Surrogate-model predictions

| Compound | Space group | System | Method | Remark | Result |
|---|---|---|---|---|---|
| wurtzite AlN | P63mc | Sc on Al's site next to interstitial K | ML-HSE06 | shallow levels aren't counted | ε(+1/-1) − E_V 5.24 eV |
| β-Ga2O3 | - | Be_Ga substitutional defect with one N atom in an interstitial position as its nearest neighbour | ML-HSE06 | shallow levels aren't counted | +3/+2 ionization level above the VBM 0.36 eV |
| rock-salt TiC | - | vacancy-mediated Sn_Ti (V_Ti partner) | surrogate r2SCAN | - | energy barrier for diffusion (excluding formation) 5.24 eV |
| HfZrO4 | Pc | vacant Zr site beside Mg at a Zr site, an ordered alloy | ML-HSE06 | shallow levels aren't counted | thermodynamic 0/-1 level above the valence band 1.41 eV |
| SiC | P63mc | vacancy-mediated Mn diffusion, 4H, on C's site, paired with a vacancy of C, charge +2 | surrogate r2SCAN | - | migration barrier 4.95 eV |
| hexagonal GaN | - | K on Ga's site next to Lu on Ga's site | surrogate HSE06 | shallow levels aren't counted | transition level above valence band (0/-1) 1.16 eV |
| α-Al2O3 | - | interstitial Be next to interstitial Li | ML-predicted HSE06 | shallow levels aren't counted | +3/+1 thermodynamic level below the CBM 2.8 eV |
| rock-salt MgO | - | P_i(+1) | ML-r2SCAN | - | energy barrier for diffusion (excluding formation) 1.31 eV |